Estimates, from a fitted model

Columns: ML-estimated average atomic volume [Å³]; ML-estimated heat of formation [eV per atom]; ML-estimated melting point [kelvins]; ML-estimated modulus of compression [GPa]
CoErAs = 17.2, -0.95, 1776, 116
Ge2Te3 = 31, -0.12, 686, 23.8
Sr6V4Se11O5 = 22, -1.90, 1211, 41.2
Sn3Ho3O10Br = 13.8, -2.82, 2048, 161
HfFeSn2 = 18.9, -0.28, 1481, 111
Li2TePF5 (P21) = 15.8, -2.54, 591, 19.4
orthorhombic CaTeCH5P (Pbca) = 14.6, -0.40, 690, 21.4
Mg2SrH2BrN3 = 15.0, -0.94, 1103, 41.4
AlC2H6TeI3 = 21, -0.31, 496, 9.4
Ca2K2Se3O12 = 15.6, -1.80, 1073, 35.6
GaYRb2Ge4O12 = 15.4, -2.31, 1495, 74
orthorhombic Al1.8V0.2SiO5 (Pnnm) = 10.7, -3.29, 1976, 159
Li0.1Na0.9NbO3 = 12.0, -2.71, 1501, 117
LuZn4Ge2Rh = 16.5, -0.47, 1234, 103
LiH6C6SNO4 = 10.3, -0.56, 497, 15.9
Ga3Sc0.9Y0.1 = 17.4, -0.55, 1227, 82
B4O8Si = 10.0, -2.78, 1162, 97
Ga2Ru2Pr = 18.1, -0.50, 1631, 120
SbSeCl = 27, -0.56, 664, 25.5
C7H13CdBr4N = 13.0, -0.22, 419, 10.2
WSe2O9 = 14.3, -1.08, 603, 27.3
KCs2Cl3 = 36, -2.29, 888, 17.4
LaIrIn2 = 23, -0.64, 1557, 86
HgBrO3 = 16.6, -0.23, 569, 29.7